crystal; space group; method; vibrational free energy at 1000 K [meV atom⁻¹]
SrCaSe2; R-3m; ML-r2SCAN+rVV10; -435
Zn4Ga5Al3O16; R-3m; ML-r2SCAN; -173
Rb3Co(CP)6; P2_1/c; ML-r2SCAN; -282
MgBeTe2; Pmc2_1; ML-r2SCAN+rVV10; -373